Learned estimates of DFT results.

Calculations on a neutral O vacancy in Ba2BiSbO6 (space group C2/m) (O-rich) with ML-r²SCAN yield a ΔE_f of 3.73 eV.